These notes report only estimates from a machine-learned model of what the named methods would give, not calculations or measurements. Some random noise has been added.

Within the ML-predicted r2SCAN+rVV10 approximation, the relaxed separation work for Au(111) on O-terminated delafossite-structured PtCoO2(0001) with 4.2 atoms/nm² of H between them (remark: this method has passed no lab check, and failed one on pairs that react) takes the value 0.47 J/m^2.
Using ML-predicted HSE06, we find that the binding energy of the complex (energy released on pairing) for neutral defects for the P_S-Cd_Zn complex in zinc-blende ZnS (No. 216) is 0.7 eV.
The entry for the H_i–S_As pair in cubic BAs (F-43m) records the ML-predicted HSE06 pairing energy for neutral pair from neutral constituents (energy released on pairing) as about 1.55 eV.
The value we adopt for the ML-predicted r²SCAN bulk-to-interface transfer energy (dopant energy at the best interface site minus that in the semiconductor) of an extra Ti atom between lattice sites located at the Si(001)/Y5Ge3 boundary (remark: an idealized interface) is about -1.4 eV.
Checked the ML-predicted HSE06 E_bind (isolated defects minus complex) for neutral pair from neutral constituents for Znᵢ-F_{C} in 3C-SiC and got 2.93 eV.
Applied to Na(110) on TiSi2(001) (C54 type) with F at 0.88 monolayer coverage trapped beneath the film (remark: this method has passed no lab check, and failed one on pairs that react), ML-predicted r2SCAN+rVV10 gives the interfacial work of separation (both surfaces relaxed, impurity retained by the one that binds it more strongly) as 1.11 J/m^2.
For the stepwise interstitial binding energy for the dopant-decorated vacancy Be2V in diamond cubic Si after capturing a single Li interstitial (remark: all defects neutral), the ML-predicted HSE06 value is about 1.9 eV.
Evaluating the segregation energy (negative when the best interface site is more stable than a site inside the semiconductor) for an extra Sc atom between lattice sites sitting between the a-Ta0.6Si0.4O2.3 film and the Si(001) surface (remark: an idealized interface; a learned potential made the glass) with ML-predicted r²SCAN gives about -3.0 eV.
Question: For Cd on Si's site next to interstitial W in zinc-blende SiGe (F-43m, an ordered alloy), what is the binding energy of the complex (positive = bound) for neutral pair from neutral constituents in ML-predicted HSE06? Answer: about 1.4 eV.
When a complex of an interstitial Cl atom and an interstitial Cr atom in 2H-WSe₂ is treated with ML-predicted HSE06, the binding energy (positive if they attract) (between neutral defects) is about 1.13 eV.
Here the segregation energy per dopant atom for the Pd_i defect at the Ge(111) face beneath a layer of Tl (remark: an idealized interface) is given by ML-predicted r²SCAN as -1.5 eV.
As for an interstitial Al atom placed at the Hf3Si2-on-Si(111) interface (remark: an idealized interface), the interface segregation energy with ML-predicted r²SCAN comes out at -2.2 eV.
